{"compound": "cubic hafnium tungstate", "space_group": "#198", "system": "substitutional Nb on the Hf site", "method": "ML-r2SCAN with HSE06 band edges", "remark": "further charges may be stable", "charge-state transition level (0/+) referenced to the VBM [eV]": 3.7}
{"compound": "Pt2As", "space_group": "Pnma", "system": "(013) surface", "method": "ML-RPBE", "Ead of C using RPBE [eV]": 2.9}
{"compound": "cubic Lu2 O4 Pb1", "space_group": "#227", "system": "(111) surface plane", "method": "ML-RPBE", "DFT-RPBE CO adsorption energy [eV]": -0.6}
{"compound": "trigonal Ag2 Mg7", "space_group": "#164", "method": "ML-r²SCAN", "estimated bandgap energy [eV]": 0.0}
{"compound": "K2Cu2ThS4", "space_group": "C2/m", "method": "an ML model of an optimally tuned hybrid with spin-orbit coupling", "estimated bandgap energy [eV]": 2.4}
{"compound": "monoclinic Ag1 Ga1 S1 Se1", "space_group": "#9", "method": "ML-r2SCAN+rVV10, quasi-harmonic to first order", "r2SCAN-calculated average linear thermal expansivity at room temperature [ppm/°C]": 6}
{"compound": "triclinic Ba3 Pt8 Sr3 Zn4", "space_group": "#2", "method": "ML-r²SCAN", "estimated bandgap energy [eV]": 0.0}
{"compound": "amorphous Al78B13Ni9 oxynitride with 5% N", "method": "ML-r²SCAN", "remark": "a learned potential made the glass", "low-frequency dielectric constant": 8}